Machine-learning estimates, not calculations

| Formula | Theory | Remark | Result |
|---|---|---|---|
| CuPd(110) on SrMoO4(112) (scheelite structure) | ML-estimated r²SCAN+rVV10 | this method failed a lab check: a work of adhesion's change between two substrates | ideal work of separation (W_sep) 0.8 J m⁻² |
| R32 Ni3Se2(10-11) on I4/mmm Sr3Ti2O7(001) | ML-estimated r²SCAN+rVV10 | this method failed a lab check: work of separation | separation work 0.6 J m⁻² |